Machine-learning estimates, not calculations

[ML-r2SCAN+rVV10] Ca2SiO4 (010) [Pnma] covered by InBO3 (10-11) [R-3c]: work of separation (WoS) = 2.11 J/m²
[ML-r2SCAN+rVV10] SiGe (110) [F-43m] covered by BaMoO4 (001) [I4_1/a]: work of separation (WoS) = 0.9 J/m²
[ML-r2SCAN+rVV10] P-3m1 AgScSe2(10-10) on Fm-3m Tl2PtCl6(111): work of separation (WoS) = 0.33 J/m²
[ML-r2SCAN+rVV10] Ce(111) on BeO(10−10) (wurtzite structure) (remark: this method failed a lab check: a work of adhesion's change between two substrates): interfacial cleavage energy = 1.01 J/m²
[ML-r2SCAN+rVV10] W (110) [Pm-3n] covered by Cr3Si (110) [Pm-3n]: work of separation (WoS) = 6.07 J/m²
[ML-r2SCAN+rVV10] AlP (110) [F-43m] covered by PrScO3 (100) [Pnma]: work of separation (WoS) = 1.91 J/m²
[ML-r2SCAN+rVV10] LaAsTe (001) [Pnma] covered by YPd3 (100) [Pm-3m] (remark: this method failed a lab check: work of separation): work of separation (WoS) = 2.21 J/m²
[ML-r2SCAN+rVV10] P63/mmc Zr(10-11) on P4/mmm TiAl(101): work of separation (WoS) = 3.48 J/m²
[ML-r2SCAN+rVV10] InS (101) [Pnnm] covered by Ru4Si3 (001) [Pnma] (remark: this method failed a lab check: work of separation): work of separation (WoS) = 1.6 J/m²
[ML-r2SCAN+rVV10] Cmcm TaB(010) on Fm-3m LiF(100) (remark: this method failed a lab check: work of separation): work of separation (WoS) = 0.63 J/m²
[ML-r2SCAN+rVV10] R-3c Ga2O3(01-12) on Pnma Sr2Si(100): work of separation (WoS) = 1.44 J/m²
[ML-r2SCAN+rVV10] LiC (011) [Immm] covered by In (001) [I4/mmm] (remark: this method failed a lab check: work of separation): work of separation (WoS) = 0.46 J/m²